Within ML-r²SCAN+rVV10 shifted to the HSE06 gap, NaInSiSe4 [I-4] is found to have an index of refraction n for 589 nm light of 2.45. Within ML-r²SCAN+U shifted to the HSE06 gap, CsBa2NpN5 [Immm] is found to have an index of refraction n for 589 nm light of 2.96. Within ML-r²SCAN+U shifted to the HSE06 gap, CaFeO2 [Fd-3m] is found to have an index of refraction n for 589 nm light of 2.06. Ti12H22CaO14 [C2] was studied in ML-r²SCAN+rVV10 shifted to the HSE06 gap, where its index of refraction n for 589 nm light equals 2.56. Within ML-r²SCAN+rVV10 shifted to the HSE06 gap, K3ScP2S8 [P21] is found to have an index of refraction n for 589 nm light of 2.20. Cs2Na4Si3I18 [R3m] was studied in ML-r²SCAN+rVV10 shifted to the HSE06 gap, where its index of refraction n for 589 nm light equals 2.13. Ge11H21NO4 [P21] was studied in ML-r²SCAN+rVV10 shifted to the HSE06 gap, where its index of refraction n for 589 nm light equals 1.97. Within ML-r²SCAN shifted to the HSE06 gap, CaFeH5 [P-62c] is found to have an index of refraction n for 589 nm light of 2.48. Within ML-r²SCAN+U shifted to the HSE06 gap, RaAcFe2O5 [P1] is found to have an index of refraction n for 589 nm light of 2.34. SrGeF4 [P1] was studied in ML-r²SCAN+rVV10 shifted to the HSE06 gap, where its index of refraction n for 589 nm light equals 1.63. Within ML-r²SCAN shifted to the HSE06 gap, InTi3N5 [P-1] is found to have an index of refraction n for 589 nm light of 3.67. Within ML-r²SCAN shifted to the HSE06 gap, LiBi(PO4)F [P-1] is found to have an index of refraction n for 589 nm light of 1.84.